Machine-learning estimates, not calculations

crystal; space group; case; method; remark; result
zinc-blende BAs; -; H at an interstitial site next to the Nb_B substitutional defect; ML-estimated HSE06; -; binding energy in the neutral charge state 1.45 eV
zinc-blende CdTe; -; Ga_Cd-Re_Cd complex; ML-estimated HSE06; shallow levels aren't counted; (+2/+1) level measured from the valence band maximum 0.98 eV
3C-SiC; -; Ge on Si's site next to S on C's site; ML-estimated HSE06; -; binding energy (positive if they attract) (between neutral defects) -0.09 eV
HfSiO4; I41/amd; substitutional Sc on the Si site as a nearest neighbour of Y at a site normally held by Hf; ML-predicted HSE06; shallow levels aren't counted; position of the +1/0 level above the VBM 0.33 eV
θ-Al2O3; -; iodine atom occupying an oxygen site beside an iron atom occupying an aluminum site; ML-HSE06; -; association energy for Fe_Al(-1) + I_O(+1) → Fe_Al–I_O(0) 1.36 eV
Hf0.5Zr0.5O2 in hafnia's polar orthorhombic form, with Hf and Zr in alternate (001) planes; -; mobile interstitial Cu in the +2 charge state; ML-estimated r2SCAN; -; energy barrier for diffusion (excluding formation) 1.78 eV
rutile TiO2; -; Ge occupying one Ti site and one Be atom in place of a host Ti atom on neighbouring sites; ML-HSE06; shallow levels aren't counted; transition level above valence band (0/-2) 0.71 eV
beta-Ga2O3; C2/m; one C atom in place of a host O atom immediately neighbouring one O atom in an interstitial position; ML-predicted HSE06; -; binding energy of the 0 complex 2.03 eV